# Neural-network predictions for materials that may not exist (not calculations)

ML-DFT-r2SCAN run on TaRuGa6 [P4/mmm] finished: interband ε2 (3 eV) = 23.0